Values estimated by a neural network (not simulated directly)

| Formula | Space group | Case | Method | Valence band maximum below the vacuum level [eV] |
|---|---|---|---|---|
| Cs3KSr4O16 | R3m | (0001) surface, from the bulk band edges | ML-HSE06 | 3.95 |